Rough figures, taken from calculations and perturbed at random.

Turning to Bi in place of As or P at the interface of In0.5Ga0.5As on InP(001) (1.43×10¹⁴ per cm²), the approximate r2SCAN segregation energy (from the interior of In0.5Ga0.5As) amounts to about 0.07 eV.
The segregation energy per defect for a (11-21) grain boundary in Ru with interstitial S at site 1, according to approximate r2SCAN (Ansatz, on a learned potential's structure, coarse mesh), is -0.6 eV.
In approximate r2SCAN+rVV10 with HSE06 band edges, the hole barrier associated with the body-centered cubic W(111)/AgScSe2(0001) interface (remark: this method failed a lab check: a barrier's change between two metals on one substrate) is 1.0 eV.
The binding energy (positive if they attract) (C_B(+1) + H_i(-1) → C_B–H_i(0)) obtained with approximate PBE0 for the complex formed by a H interstitial and C replacing B (H_{i}–C_{B}) in h-BN (P6_3/mmc, #194) is about 2.56 eV.
The approximate r2SCAN+rVV10 with HSE06 band edges number for the conduction offset (film less substrate) of CeO2(111) grown on TiS2(0001) is 0.4 eV.
Applied to Ba on Hf's site next to In on Hf's site in monoclinic HfO2 (P21/c) (remark: the host may rearrange around Ba_Hf–In_Hf(-1)), approximate HSE06 gives the metastable transition level above valence band (-1/-2) as 1.95 eV.
Applied to the complex formed by an O monovacancy and N replacing O (V_{O}–N_{O}) in A-La2O3 (remark: a level of N_O–v_O may be missing), approximate HSE06 gives the binding energy (positive if they attract) (Fermi level at the conduction band's bottom) as -0.3 eV.
The predicted shift of the electron barrier for the Se_Si defect with 2 Ge and 2 Si in its coordination shell at site 3 in plane 2 of the Si0.5Ge0.5/a-Ti0.50(Si,Ge)0.50 junction (wide sample 6), using approximate r2SCAN (VASP, relaxed), is -0.29 eV.
The valence band offset (In0.5Al0.5As less In0.5Ga0.5As) that approximate HSE06 assigns to the interface between In0.5Al0.5As and the In0.5Ga0.5As(001) substrate is -0.1 eV.
The entry for Bi2Se3(0001) grown on Ag2GeS3(100) records the approximate r2SCAN+rVV10 with HSE06 band edges conduction offset (film less substrate) as about -0.7 eV.
For Se for Si in plane 1 (site 1, with 2 Ge and 2 Si as neighbours) at a contact of amorphous Ti0.50(Si,Ge)0.50 on Si0.5Ge0.5, wide sample 1, the shift of the electron barrier at the approximate HSE06 + SOC level of theory is -0.20 eV.
In this work, the work of separation for Ba2SnO4(001)/PbCl2(100) at the approximate r2SCAN+rVV10 level is 0.69 J/m².
This section concerns the GaAs/Ge(001) heterojunction with Sb replacing an interfacial Ge atom (1.55 x 10^14 cm^-2), whose segregation energy (from the interior of Ge) in approximate HSE06 is -0.16 eV.
Q: What is the approximate r2SCAN lowest energy found relative to the nearest pair (charge +2, 3.86 Å apart) for the complex formed by Hf replacing Al and Cl replacing O (Hf_{Al}–Cl_{O}) in alpha-Al2O3 (R-3c, #167)? A: -0.21 eV.
System: BiTeBr/PtSe2 bilayer (remark: this method failed a lab check: barrier for holes); functional: approximate r2SCAN+rVV10 with HSE06 band edges; hole barrier from the lower sheet into the upper: about 1.14 eV.
Using approximate HSE06, we find that the migration barrier (along [0 0 1]) for C diffusing interstitially in orthorhombic Si2N2O (-2 charge state) is about 2.19 eV.
